Predictions of a model fitted to DFT for real and hypothetical materials (not simulated directly).

Calculations on RbNdO₂ (101̄4) [R3̄m] on FeB (110) [Pnma] with ML-r²SCAN+rVV10 yield a shortest nearest-neighbor distance across the interface of 1.66 Å.